formula	theory	unrelaxed work of separation [J/m²]
single-layer TiS3 supported on Ir(110)	ML-r²SCAN+rVV10	3.1
single-layer Bi2Te3 supported on TaSe2	ML-r²SCAN+rVV10	0.3
monolayer HfSe2 on TaSe2	ML-r²SCAN+rVV10	0.3
single-layer HfS2 supported on Bi(0001)	ML-r²SCAN+rVV10	0.3
single-layer WS2 supported on Rh(111)	ML-r²SCAN+rVV10	1.4
monolayer PdS2 on CuZn(110)	ML-r²SCAN+rVV10	1.0
single-layer WSSe (Se side down) supported on Au(111)	ML-r²SCAN+rVV10	0.6
single-layer ZrS2 supported on ZrSiSe	ML-r²SCAN+rVV10	0.3
single-layer PdSe2 supported on Cu3Au(111)	ML-r²SCAN+rVV10	1.5
single-layer PdSe2 supported on Rh(111)	ML-r²SCAN+rVV10	2.7
single-layer SnSe2 supported on Mo(110)	ML-r²SCAN+rVV10	6.4
single-layer HfSe2 supported on VTe2	ML-r²SCAN+rVV10	0.3
monolayer MoSSe (S side down) on CoSi2(111)	ML-r²SCAN+rVV10	0.4
single-layer α-In2Se3 (tetrahedral In down) supported on Mo(110)	ML-r²SCAN+rVV10	5.2
single-layer WSi2N4 supported on Rh(110)	ML-r²SCAN+rVV10	0.8